Machine-learning estimates, not calculations

* wurtzite GaN, Br on N's site next to P on Ga's site: ML-HSE06 (remark: shallow levels aren't counted) charge transition level (+2/0) below the conduction band minimum 0.29 eV
* orthorhombic Si2N2O, nearest-neighbour pair of Cl on the O sublattice and interstitial Na: estimated HSE06 (remark: shallow levels aren't counted) +2/0 thermodynamic level below the CBM 3.07 eV
* α-quartz SiO2, Ge_Si-Sr_Si complex: ML-HSE06 (remark: shallow levels aren't counted) transition level below conduction band (0/-1) 5.18 eV
* 4H-SiC in P63mc, Zn on C's site next to Zn on C's site: ML-HSE06 (remark: shallow levels aren't counted) -2/-3 level below the conduction band minimum 0.63 eV
* monoclinic HfO2, Mo at a Hf site paired with Ti at a Hf site: estimated HSE06 (remark: shallow levels aren't counted) CBM-referenced depth of ε(-1/-2) 0.92 eV
* β-Ga2O3, complex of the Ga vacancy and an O interstitial: estimated HSE06 (remark: shallow levels aren't counted) transition level below conduction band (-2/-3) 1.27 eV
* zinc-blende SiGe in F-43m, complex of fluorine on the silicon site and antimony on the silicon site, an ordered alloy: estimated HSE06 (remark: shallow levels aren't counted) +2/+1 thermodynamic level below the CBM 0.68 eV
* bixbyite In2O3, zirconium substituting for indium beside a beryllium atom occupying an indium site: ML-predicted HSE06 (remark: shallow levels aren't counted) ε(+2/+1) measured down from the conduction band edge 2.01 eV
* cubic diamond (C), nearest-neighbour configuration of one In atom in place of a host C atom and Si substituting for C: ML-estimated HSE06 (remark: shallow levels aren't counted) 0/-1 transition level relative to the CBM (downward) 2.29 eV
* α-Al2O3, O interstitial in the first coordination shell of Be on the Al sublattice: ML-HSE06 (remark: shallow levels aren't counted) +2/+1 level below the conduction band minimum 7.61 eV